Machine-learning estimates, not calculations

Task: estimate the ML-estimated HSE result for the Fe-Zn pair (Fe<sub>i</sub>–Zn<sub>Si</sub>) in diamond cubic elemental silicon [Fd-3m, no. 227].
Answer: binding energy (isolated defects minus complex) for (Zn<sub>Si</sub>-Fe<sub>i</sub>)<sup>+</sup> from Zn<sub>Si</sub><sup>0</sup> + Fe<sub>i</sub><sup>+</sup> 1.14 eV

Q: What does ML-HSE give for Ag on Zn's site next to F on Se's site in zinc-blende ZnSe [F-43m]?
A: The binding energy (isolated defects minus complex) for (Ag<sub>Zn</sub>-F<sub>Se</sub>)<sup>+</sup> from Ag<sub>Zn</sub><sup>0</sup> + F<sub>Se</sub><sup>+</sup> is 0.6 eV.

Task: estimate the estimated HSE result for the Hf-C pair (Hf<sub>Si</sub>–C<sub>Si</sub>) in 4H-carborundum [P6<sub>3</sub>mc, no. 186].
Answer: binding energy (isolated defects minus complex) for (C<sub>Si</sub>-Hf<sub>Si</sub>)<sup>0</sup> from C<sub>Si</sub><sup>0</sup> + Hf<sub>Si</sub><sup>0</sup> 0.23 eV

Q: What does estimated HSE give for Ge on Hf's site next to W on Hf's site in HfSiO4 [I41/amd]?
A: The binding energy (isolated defects minus complex) for Fermi energy at mid-gap is 0.09 eV.